Approximate values from a learned model for known or invented materials (not simulated directly)

Within ML-r2SCAN, orthorhombic YP3O9 (yttrium metaphosphate) (C2221) is found to have a hole mass of 4.0 m_e.

Within ML-r2SCAN, averaged at 300 K, over all directions, orthorhombic O9 Ra1 Ti4 (Pmmn) is found to have a mean hole mass of 5.1 mₑ.

monoclinic Cl22 In1 Na5 Sb2 Zn2 (P21) was studied in ML-r2SCAN+rVV10, where its hole mass equals 8.7 m_e.

hexagonal At3 Cu3 Pd1 S1 Sr1 (P-6) was studied in ML-r2SCAN+rVV10, where its hole mass equals 0.84 m_e.

Within ML-r2SCAN+rVV10, tetragonal Ag1 I2 In1 (P-421m) is found to have a hole mass of 0.61 m_e.

monoclinic Co1 Cs1 F6 Sc1 (C2/m) was studied in ML-r2SCAN+U, where its hole mass equals 39 m_e.

Within ML-r2SCAN+rVV10, orthorhombic As2 Mn1 Ra2 (Ibam) is found to have a hole mass of 1.32 m_e.

Within ML-r2SCAN, BaMg3Pt4Br18F6 (R-3) is found to have a hole mass of 4.1 m_e.

triclinic C26H34Cl2N6O4 (P-1) was studied in ML-r2SCAN+rVV10, where its hole mass equals 10.5 m_e.

Within ML-r2SCAN, Si3Sn12GeO32 (P21/c) is found to have a hole mass of 3.21 m_e.

monoclinic BaGdF5 (barium gadolinium fluoride) (C2/c) was studied in ML-r2SCAN, where its hole mass equals 10.9 m_e.

triclinic C18H34N4O10U (P-1) was studied in ML-r2SCAN+rVV10, where its hole mass equals 14.7 m_e.

orthorhombic NaB5O6(OH)4·2H2O (Aea2) was studied in ML-r2SCAN+rVV10, where its hole mass equals 11.9 m_e.

Within ML-r2SCAN, trigonal Ge7 Mg12 Sr2 (P-3) is found to have a hole mass of 0.33 m_e.

Within ML-r2SCAN, K2WO4 (C2) is found to have a hole mass of 9.5 m_e.

tetragonal C10H6Cl6CoP2 (P-4b2) was studied in ML-r2SCAN+rVV10, where its hole mass equals 22.6 m_e.